crystal & space group & system & functional & result \\
\hline
BaSrCuGe3 & Amm2 & - & ML-r2SCAN meta-GGA & ΔHf -0.6 eV per atom \\
BaAg2Al2 & I4/mmm & V_Ba⁰, under barium-rich conditions & ML-r2SCAN meta-GGA & ΔEf 3.2 eV \\